Surrogate-model predictions for materials that may not exist:

Formula & Space group & Functional & Remark & Top optical phonon [cm⁻¹] \\
\hline
RbY2NbO6 & C2/m & ML-DFT-r2SCAN & without LO-TO splitting & 787 \\
CaBePF & P4/nmm & ML-DFT-r2SCAN & without LO-TO splitting & 563 \\
Cu2Se2SiTe & C2/m & ML-DFT-r2SCAN & without LO-TO splitting & 430 \\
La6O23Sn3V4Zn3 & P21 & ML-r2SCAN+U & without LO-TO splitting & 712 \\
AuCuHgLuS4 & P2/m & ML-HSEsol & without LO-TO splitting & 396 \\
Ba2O6SSr & Fm-3m & ML-DFT-r2SCAN & without LO-TO splitting & 827 \\
Ra2LuSbO6 & R-3m & ML-PBE0 & without LO-TO splitting & 753 \\
O24P6TiW3 & P1 & ML-r2SCAN+U & without LO-TO splitting & 1273 \\
half-Heusler NiSbTm & - & ML-DFT-r2SCAN & without LO-TO splitting & 180 \\
zinc iron tantalum oxide ZnFeTaO4 & C2/m & ML-r2SCAN+U & without LO-TO splitting & 748 \\
lanthanum mercury zinc sulfide La2HgZnS5 & Cmc21 & ML-DFT-r2SCAN & without LO-TO splitting & 340 \\
ordered Sn0.5Si0.5As & I-4c2 & ML-r2SCAN+rVV10 & without LO-TO splitting & 428 \\
calcium yttrium oxide Ca2Y2O5 & R-3m & ML-DFT-r2SCAN & without LO-TO splitting & 584 \\
O4SeTi & Pnma & ML-DFT-r2SCAN & without LO-TO splitting & 922 \\
AgO8S2Tl & C2/m & ML-DFT-r2SCAN & without LO-TO splitting & 1253 \\
MnCo(SO4)3 & R3c & ML-r2SCAN+U & without LO-TO splitting & 1284 \\